A fitted model's guesses for known or invented materials

ML-r2SCAN meta-GGA predicts that monoclinic Y₄Nb₁₂GePt₃C₄ (space group P2₁/m) has an estimated VBM–CBM gap of 0.0 eV.
ML-HSE06 hybrid DFT gives monoclinic MgCuRbS₂ (space group C2) an estimated VBM–CBM gap of 3.3 eV.